Estimated by a model fitted to DFT

Formula & Functional & Remark & W_sep [J m⁻²] \\
\hline
CeO2(111) deposited on PtF4(110) & ML-r2SCAN+rVV10 & - & 1.04 \\
Er(0001) deposited on NiAs(10-11) & ML-r2SCAN+rVV10 & - & 3.85 \\
P-31c Ti3O(0001) on Fm-3m Pd(100) & ML-r2SCAN+rVV10 & - & 5.77 \\
CrB(111) deposited on SrTiO3(110) & ML-r2SCAN+rVV10 & this method failed a lab check: work of separation & 1.41 \\
ilmenite-type CaSnO3(01-12) deposited on Li2CeN2(0001) & ML-r2SCAN+rVV10 & - & 1.12 \\
R-3m BaNiF6(11-20) on P4/ncc Sr3SiO5(101) & ML-r2SCAN+rVV10 & - & 1.29 \\
Nb3Se4(11-20) deposited on WSe2(0001) & ML-r2SCAN+rVV10 & this method failed a lab check: work of separation & 0.19 \\
Ga2AsP(001) [zincblende (100)] deposited on Na2S(111) & ML-r2SCAN+rVV10 & - & 0.66 \\
I4/mmm TaNi2(110) on I4/mcm Cr5B3(001) & ML-r2SCAN+rVV10 & - & 5.37 \\
NiSb(0001) deposited on MnF2(100) & ML-r2SCAN+rVV10 & this method failed a lab check: work of separation & 0.86 \\
BiInO3(100) deposited on ZnSe(110) & ML-r2SCAN+rVV10 & - & 0.96 \\
Fm-3m Co2FeAl(100) on I4/mmm MoSi2(001) & ML-r2SCAN+rVV10 & - & 4.52 \\
Mo(100) deposited on ScSe(100) & ML-r2SCAN+rVV10 & - & 2.21 \\
Fd-3m LaRu2(110) on Pm-3m VTc(100) & ML-r2SCAN+rVV10 & - & 5.11 \\
Ta2Ni(110) deposited on Pr(0001) & ML-r2SCAN+rVV10 & - & 3.32 \\
Li(110) deposited on CaMg2N2(0001) & ML-r2SCAN+rVV10 & this method failed a lab check: work of separation & 0.74 \\